Surrogate-model predictions

estimated r2SCAN+rVV10 gives B2 ErMg(100)/L12 ScRh3(110) a W_sep of 4.4 J/m². estimated r2SCAN+rVV10 gives P63mc AlN(0001)B on P-3m1 Ge2As2Te5(0001) a W_sep of 0.8 J/m². estimated r2SCAN+rVV10 predicts that tetragonal FePd(101)/orthorhombic Y4C5(100) has a W_sep of 2 J/m². estimated r2SCAN+rVV10 gives P-4m2 AlInP2(112) [zincblende (110)] on Fm-3m Li2Te(110) a W_sep of 0.5 J/m². estimated r2SCAN+rVV10 predicts that tetragonal Y2BiO2(101)/cubic Yb(110) has a W_sep of 1.8 J/m². estimated r2SCAN+rVV10 gives Pnnm FeAs2(010) on Fm-3m SrS(100) a W_sep of 0.4 J/m². estimated r2SCAN+rVV10 predicts that AuCu3-type TmIn3(100)/orthorhombic GaO2H(100) (remark: this method failed a lab check: work of separation) has a W_sep of 1.1 J/m². estimated r2SCAN+rVV10 gives hexagonal LiPd(10-10)/C40 NbGe2(0001) a W_sep of 3.1 J/m².